Estimates for ideal, clean interfaces

Compound & Method & Remark & Work of separation [J/m²] \\
\hline
Cu₂CdSiTe₄ (110) covered by As₂Se₃ (010) & ML-predicted r²SCAN+rVV10 & - & 0.38 \\
Mg (101̄0) covered by Ti₃Se₄ (101̄0) & ML-predicted r²SCAN+rVV10 & - & 1 \\
Fm-3m Pd(111) on Pmn21 TaIrTe4(001) & ML-predicted r²SCAN+rVV10 & - & 1.77 \\
Ag (100) covered by PtGe (001) & ML-predicted r²SCAN+rVV10 & - & 1.92 \\
BaGeF₆ (011̄2) covered by AgYTe₂ (100) & ML-predicted r²SCAN+rVV10 & - & 0.7 \\
Fm-3m Pd(110) on Cmcm AgCuS(001) & ML-predicted r²SCAN+rVV10 & this method failed a lab check: work of separation & 2.84 \\
Pmmn CuTe(001) on I-42d ZnSiAs2(110) & ML-predicted r²SCAN+rVV10 & this method failed a lab check: work of separation & 0.24 \\
SrN₂O₆ (100) covered by SrZrN₂ (101̄4) & ML-predicted r²SCAN+rVV10 & - & 0.6 \\
Rh (111) covered by TaSi₂ (101̄1) & ML-predicted r²SCAN+rVV10 & - & 4.79 \\
PbSe (110) covered by tetragonal ZrO₂ (100) & ML-predicted r²SCAN+rVV10 & - & 0.72 \\
CdP₂ (010) covered by Ru₅Si₃ (010) & ML-predicted r²SCAN+rVV10 & this method failed a lab check: work of separation & 1.97 \\
P63/mmc NiSb(10-10) on R-3 TiNb3O6(10-11) & ML-predicted r²SCAN+rVV10 & this method failed a lab check: work of separation & 0.64 \\